Within ML-r2SCAN+D3, amorphous Si9As28Se50S13 (at.%) (remark: a learned potential made the glass) is found to have a formation energy per atom of -0.1 eV atom⁻¹. amorphous Ge31Sb21Te27Se21 (at.%) was studied in ML-r2SCAN+D3 (remark: a learned potential made the glass), where its formation energy per atom equals 0.0 eV atom⁻¹. Within ML-DFT-r2SCAN, amorphous (Sc2O3)0.418(SiO2)0.582 (remark: a learned potential made the glass) is found to have a formation energy per atom of -3.3 eV atom⁻¹. Within ML-DFT-r2SCAN, amorphous (Al2O3)0.333(SiO2)0.551(Sc2O3)0.116 (remark: a learned potential made the glass) is found to have a formation energy per atom of -3.1 eV atom⁻¹.